{"formula": "V9AlSn2(131)", "sg": "Cm", "xc": "ML-DFT (PBEsol)", "surface energy [J/m^2]": 2.2}
{"formula": "amorphous Se56N18H26 at 2.355 g/cm³", "xc": "ML-r2SCAN+rVV10", "remark": "a learned potential made the glass", "tensile modulus [GPa]": 37}
{"formula": "Fe3Au4Si", "sg": "I4/mmm", "case": "(001) surface", "xc": "ML-DFT (r2SCAN)", "surface energy [J/m^2]": 1.0}
{"formula": "AlIr2S4(100)", "sg": "C2/m", "xc": "ML-r2SCAN+rVV10", "WF [eV]": 5.5}
{"formula": "BaW2TeO9", "sg": "P21", "case": "Ca on Ba's site", "xc": "ML-r2SCAN with HSE06 band edges", "remark": "further charges may be stable", "(0/+) donor level above the valence band [eV]": 1.0}
{"formula": "P63mc AlN(10-10) on P21/c SrNb2O6(010), fit 2", "xc": "ML-r2SCAN+rVV10 with HSE06 band edges", "valence band offset ΔEv (positive if lower in SrNb2O6) [eV]": 1.7}
{"formula": "amorphous Sb40Ta13Bi47", "xc": "ML-DFT (r2SCAN)", "remark": "a learned potential made the glass", "zero-frequency dielectric constant": 32}
{"formula": "PaVSi3MoSe9", "sg": "P42/mnm", "xc": "ML-DFT (r2SCAN)", "predicted band-gap energy [eV]": 0.5}
{"formula": "amorphous (Ga2O3)0.223(In2O3)0.216(SiO2)0.317(HfO2)0.245", "xc": "ML-r2SCAN+rVV10", "remark": "a learned potential made the glass", "formation energy relative to the pure elements [eV per atom]": -2.5}
{"formula": "W9Te16", "sg": "Cmcm", "xc": "ML-r2SCAN+rVV10", "predicted band-gap energy [eV]": 0.6}
{"formula": "purple plague/SiGe(001) interface", "xc": "ML-r2SCAN with HSE06 band edges", "remark": "this method failed a lab check", "n-type SBH [eV]": 0.8}
{"formula": "Ca2Sn2Al(109)", "sg": "Immm", "xc": "ML-DFT (r2SCAN)", "WF [eV]": 3.6}
{"formula": "CsCoF3", "sg": "Pm-3m", "case": "at 300 K", "xc": "ML-r2SCAN+U", "isotopically pure κph [W m⁻¹ K⁻¹]": 4}
{"formula": "AgPt–zirconia interface, interfacial oxygen 2 nm⁻²", "xc": "ML-DFT (r2SCAN)", "remark": "a learned potential made the glass", "unrelaxed work of separation [J/m^2]": 1.9}
{"formula": "V3Pd/AlGaN2(10-10) interface", "xc": "ML-r2SCAN with HSE06 band edges", "remark": "this method failed a lab check", "n-type SBH [eV]": 1.6}
{"formula": "MgEr/zinc oxide (0001) interface", "xc": "ML-r2SCAN with HSE06 band edges", "remark": "this method failed a lab check; 4f levels left out", "n-type SBH [eV]": -0.1}
{"formula": "Co host with Rh solute at T = 600 K", "xc": "ML-DFT (r2SCAN)", "Gibbs free energy of grain boundary segregation [eV]": -0.2}
{"formula": "amorphous As26Ge7Si11S56", "xc": "an ML model of a learned potential", "density [g/cm^3]": 2.6}
{"formula": "AgCuZnGeTe4", "sg": "I-4", "xc": "ML-HSE06 with spin–orbit coupling", "me* [m_e]": 0.18}
{"formula": "Ni5Al2", "sg": "Cccm", "xc": "ML-DFT (r2SCAN)", "G-modulus [GPa]": 84}
{"formula": "LaGa2/AlGaN2(10-10) interface", "xc": "ML-DFT (r2SCAN)", "interface energy E_int [J/m^2]": 1.2}
{"formula": "Mn2Cu5Si5Ge4O16", "sg": "P3m1", "xc": "ML-DFT (r2SCAN)", "bulk modulus [GPa]": 64}
{"formula": "GaN(11-20)", "sg": "P63mc", "case": "from the bulk band edges", "xc": "ML-hybrid DFT (HSE06)", "ionisation energy [eV]": 6.5}
{"formula": "Co2Si", "sg": "Pnma", "xc": "ML-r2SCAN, quasi-harmonic to first order", "average linear CTE at 300 K (r2SCAN) [10⁻⁶/K]": 10}